The (100) surface of V5Ru4Rh (P4/mmm) was studied in ML-RPBE, where its adsorption energy of C by RPBE equals 0.92 eV.

a La3Pt2Cu(310) slab (Cmcm) was studied in ML-PBEsol, where its work function equals 2.92 eV.

Within ML-PBEsol, In6Ga2SiBi (P21/m) is found to have a bulk modulus of 45.6 GPa.

Ca2TiTaO6 (C2/m) was studied in ML-r2SCAN+U, where its hole mass equals 4.8 m_e.

Within ML-r2SCAN+rVV10, Nb3Cu5Te8 (P21/m) (remark: without LO-TO splitting) is found to have a top optical phonon of 261 cm⁻¹.

Within ML-r2SCAN, ScAlH6 (R-3) is found to have a predicted band gap of 2.35 eV.

Within ML-r2SCAN, Ba3Pt4Sb4 (Immm) is found to have an energy of formation of -0.96 eV per atom.

Within ML-HSE06, As_{Te} in Al3Te5 (P1) (remark: further charges may be stable) is found to have a transition level above valence band (0/-1) of 0.31 eV.

Within ML-HSE06, Ba4SiSnW2O12 (P-1) is found to have an electronic permittivity of 4.73.

TiAl3 deposited on AlGaN2(0001) was studied in ML-r2SCAN, where its interface energy equals 0.13 J/m².

Within ML-r2SCAN+rVV10, the (105) surface of SrZnBi2 (I4/mmm) is found to have a work function of 3.60 eV.

Within ML-r2SCAN+rVV10, DyBiSbAsSe6 (P21/m) is found to have a mean electron mass of 0.29 electron masses.

Within ML-PBEsol, a La3Ge2(01-15) slab (R-3) is found to have a work function of 2.96 eV.

BaSr11Al4O16F4 (P422) was studied in ML-r2SCAN, where its electronic permittivity equals 3.21.

Within ML-r2SCAN+rVV10, the Ba3As2O8(01-12)/InAs(110) interface (remark: this method failed a lab check) is found to have a work of separation of 0.62 J/m².

Within ML-r2SCAN, Zr4NiGaN2 (P-6m2) is found to have a predicted band gap of 0.00 eV.

AlAsP (37.5% P)/ZnSeTe (93.75% Te), strained to InAs (001) was studied in ML-HSE06 with spin–orbit coupling (remark: this method failed a lab check), where its hole barrier from the first layer into the second equals -0.15 eV.

Within ML-r2SCAN+rVV10, Li8Cu3HgGe4 (C222) is found to have a shear modulus of 45.6 GPa.

Within ML-r2SCAN+rVV10 with HSE06 band edges, LaSn3(110) on CaMg2As2(0001), lattice match 3 (remark: this method failed a lab check) is found to have an electron barrier of 0.97 eV.

a SiC2N4(100)/BaSnF6(01-12) heterostructure was studied in ML-r2SCAN+rVV10 with HSE06 band edges, where its valence offset (film less substrate) equals 3.62 eV.

β-Al0.5In0.25Ga1.25O3/β-AlGaO3, strained to β-Al0.25In0.25Ga1.5O3 (001) was studied in an ML model of a dielectric-dependent hybrid with spin–orbit coupling (remark: this method failed a lab check), where its electron barrier from the first layer into the second equals 0.65 eV.

Within ML-r2SCAN, CsGaS2 (C2/c) is found to have an electronic permittivity of 3.67.

Be2Sn4GeAs8 (Cm) was studied in ML-r2SCAN, where its mean linear thermal expansion at 300 K equals 6.4 ppm/K.

amorphous Ge-Cu-As-Si (21 at.% Cu, 13 at.% As and 2 at.% Si, balance Ge) was studied in ML-r2SCAN+rVV10 (remark: a learned potential made the glass), where its formation energy equals 0.21 eV/atom.